We used a machine-learned model to estimate what the named method would give for every value below; these are not calculations or measurements. Some random noise has been added.

What does surrogate HSE06 give for the binding energy of the added interstitial of a single Al interstitial held at a vacant site bordered by one Al in substitutional positions in diamond cubic Si (remark: all defects neutral)? 4.4 eV.
This section concerns vanadium on Si's site next to interstitial Ta in zinc-blende SiGe (F-43m, an ordered alloy), whose binding energy (positive if bound) for neutral defects in surrogate HSE06 is 2.0 eV.
Note on interstitial Pd next to interstitial Sc in hexagonal La2O3 (P-3m1): pair binding energy (energy cost of separating the pair) for neutral pair from neutral constituents with surrogate HSE06 is 1.57 eV.
Our surrogate r2SCAN+rVV10 estimate of the impurity-modified work of separation for Ru(0001) on HfO2(-111) (baddeleyite structure) with O at a coverage of 0.57 ML trapped beneath the film (remark: this method failed a lab check: a work of adhesion's change between two substrates) is about 1.2 J m-2.
We report the surrogate r2SCAN segregation energy (minimum dopant energy over interface sites minus its energy within the semiconductor) for S at a site normally held by Si at the boundary between Si(110) and a film of La2Ni3 (remark: an idealized interface) as about -5.4 eV.
Checked the surrogate HSE06 pair binding energy (neutral pair from neutral constituents, > 0 is attractive) for interstitial Ni next to interstitial S in diamond cubic Si (Fd-3m) and got about 1.3 eV.
With surrogate r2SCAN, the separation energy per unit area (after relaxation, impurity kept on the side that minimizes the energy) for Tl(0001)/HfO2(210) (polar orthorhombic hafnia structure) with 5.3e14 O atoms per square centimetre between film and substrate (remark: not checked against measurements) is 0.9 J m-2.
If surrogate r2SCAN+rVV10 is used for the In(101)-on-Mo-terminated Mo2B(001) (CuAl2 type) interface carrying N at an areal density of 13.6 nm^-2 (remark: this method has passed no lab check, and failed one on pairs that react), the resulting relaxed adhesion energy (work per area to split the interface, minimized over which surface keeps the impurity) is 1.5 J m-2.
Estimated relaxed separation work (lower of the values for leaving the impurity on the film or on the substrate) for Hf-terminated HfB2(0001) (aluminium diboride type) covered first with B at an areal density of 6.5 nm^-2 and then with La(111) (remark: this method has passed no lab check, and failed one on pairs that react) (surrogate r2SCAN+rVV10): 3.4 J m-2.
With surrogate HSE06, the sequential binding energy (energy with which the preformed neutral cluster holds one further neutral interstitial) for the complex formed when the Cl_i defect joins a complex of one vacancy and four As on adjoining lattice sites in diamond cubic Si (Fd-3m) is 1.3 eV.
Surrogate HSE06 puts the pair binding energy for neutral pair from neutral constituents (energy released on pairing) for a Mn–S defect pair (Mn_i–S_i) in diamond cubic Si at 1.03 eV.
Note that the surrogate r2SCAN relaxed work of adhesion for Pt3Sn(111) in contact with InTaO4(010) (wolframite type) across an interface containing Si at 10.0 atoms per nm² (remark: not checked against measurements) is 1.1 J m-2.
This section concerns the TiAl(101)/BeAl2O4(101) (olivine type) interface with 10.6 atoms of C per square nanometre (remark: this method failed a lab check: a work of adhesion's change between two substrates), whose relaxed separation work in surrogate r2SCAN+rVV10 is 1.7 J m-2.
